Calculated results with some random noise added

{"formula": "HfO2", "sg": "#29", "case": "N replacing O adjacent to Ti replacing Hf (NO–TiHf)", "xc": "approximate DFT-HSE06", "association energy for N(O)^{1-} + Ti(Hf)^{2-} ⇌ (N(O)-Ti(Hf))^{3-} (energy cost of separating the pair) [eV]": -0.69}